Machine-learning estimates, not calculations

According to surrogate r2SCAN+rVV10, the Fd3̄m ZnFe₂O₄(110)/Pbam Bi₂Al₄O₉(100) interface has a work of separation of 1.5 J m⁻². According to surrogate r2SCAN+rVV10, the P6₃/mmc MoTe₂(0001)/Fm3̄m Cs₂GeF₆(111) interface has a work of separation of 0.2 J m⁻². At the surrogate r2SCAN+rVV10 level, the Fd3̄m Bi₂Ir₂O₇(110)/C2/m SrBi₂O₄(100) interface (remark: this method failed a lab check: work of separation) shows a work of separation of 0.62 J m⁻². According to surrogate r2SCAN+rVV10, the Imm2 Cu₂SnTe₃(010)/P6₃/mmc Ru(101̄0) interface has a work of separation of 2.53 J m⁻². According to surrogate r2SCAN+rVV10, the Fm3̄m Co₂MnSi(111)/Cmcm Pd₃Te₂(110) interface has a work of separation of 3.14 J m⁻². At the surrogate r2SCAN+rVV10 level, the I4/mcm W₂B(001)/P6₃/mmc AuSn(101̄0) interface shows a work of separation of 3.14 J m⁻². According to surrogate r2SCAN+rVV10, the Pm3̄m CsCl(110)/P4₂/mnm MgH₂(110) interface has a work of separation of 0.32 J m⁻². According to surrogate r2SCAN+rVV10, the P3̄1m Ta₂N(101̄0)/P6₃/mmc Ru(0001) interface has a work of separation of 4.55 J m⁻². According to surrogate r2SCAN+rVV10, the Fm3̄m Pd(100)/I4/mcm Pt₃Ge(211) interface has a work of separation of 3.56 J m⁻². At the surrogate r2SCAN+rVV10 level, the Im3̄m V(111)/Ibam SiS₂(100) interface (remark: this method failed a lab check: work of separation) shows a work of separation of 2.86 J m⁻². According to surrogate r2SCAN+rVV10, Pm-3m NdHg(110) on I41/amd HfSiO4(101) (remark: this method failed a lab check: work of separation) has a work of separation of 1.96 J m⁻². At the surrogate r2SCAN+rVV10 level, the La(111)/sinoite-structured Si₂N₂O(110) interface (remark: this method failed its lab check) shows a work of separation of 2.6 J m⁻². At the surrogate r2SCAN+rVV10 level, the Pm3̄m TiRu(100)/F4̄3m TiPtSn(100) interface (remark: this method failed a lab check: work of separation) shows a work of separation of 3.4 J m⁻². At the surrogate r2SCAN+rVV10 level, the P6₃/mmc Hf(0001)/Pmmn TaNi₃(001) interface shows a work of separation of 4.83 J m⁻². At the surrogate r2SCAN+rVV10 level, the P6₃mc ZnO(112̄0)/Cm InGa₃N₄(010) [wurtzite (11-20)] interface shows a work of separation of 3.22 J m⁻². At the surrogate r2SCAN+rVV10 level, the Pnma Nb₂C(100)/I4/m Zr₅Te₄(110) interface shows a work of separation of 2.26 J m⁻². According to surrogate r2SCAN+rVV10, the F4̄3m CuCl(100)/Fm3̄m CaF₂(110) interface has a work of separation of 0.52 J m⁻². According to surrogate r2SCAN+rVV10, the Pnma IrGe(001)/Pnma NiSi(001) interface has a work of separation of 3 J m⁻². At the surrogate r2SCAN+rVV10 level, the Sr(111)/Si₃N₄(101̄0) (β-silicon nitride type) interface (remark: this method failed its lab check) shows a work of separation of 1.42 J m⁻². According to surrogate r2SCAN+rVV10, the P6₃/mmc Ta₂AlC(0001)/P4/mcc NbTe₄(111) interface has a work of separation of 3.03 J m⁻². At the surrogate r2SCAN+rVV10 level, the I4/mmm Y₂BiO₂(001)/R3m NiS(112̄0) interface shows a work of separation of 3.04 J m⁻². At the surrogate r2SCAN+rVV10 level, the Pnma Pt₂Ge₃(001)/P3̄m1 ZrTe₂(0001) interface shows a work of separation of 0.6 J m⁻². According to surrogate r2SCAN+rVV10, the Fddd Sc₂Te₃(001)/P3̄m1 CaMg₂N₂(101̄1) interface has a work of separation of 0.94 J m⁻². According to surrogate r2SCAN+rVV10, the Pnnm PtGe₂(110)/Fm3̄m TiC(100) interface has a work of separation of 1.44 J m⁻². At the surrogate r2SCAN+rVV10 level, the Fm3̄m Al(111)/Cmcm HfSi₂(021) interface shows a work of separation of 1.93 J m⁻². At the surrogate r2SCAN+rVV10 level, the P6₃/mmc Tc(101̄1)/Fm3̄m Ag(111) interface shows a work of separation of 3.13 J m⁻². According to surrogate r2SCAN+rVV10, the Im3̄m Nb(100)/Fm3̄m Rh(111) interface has a work of separation of 5.3 J m⁻². At the surrogate r2SCAN+rVV10 level, P42/nmc HfO2(001) on P21 HfZrO4(001) [ferroelectric hafnia (100)] shows a work of separation of 3.55 J m⁻². At the surrogate r2SCAN+rVV10 level, the Fm3̄m AgBr(100)/P4/nmm BaHCl(001) interface shows a work of separation of 0.36 J m⁻². According to surrogate r2SCAN+rVV10, the Fm3̄m RbH(110)/P2/c MgWO₄(110) interface has a work of separation of 0.85 J m⁻². According to surrogate r2SCAN+rVV10, the P4₂/mnm MgF₂(100)/I4/mmm OsAl₂(101) interface has a work of separation of 1.21 J m⁻². At the surrogate r2SCAN+rVV10 level, Fm-3m LaMg3(110) on Cmc21 Rb2S3(100) (remark: this method failed a lab check: work of separation) shows a work of separation of 1.8 J m⁻².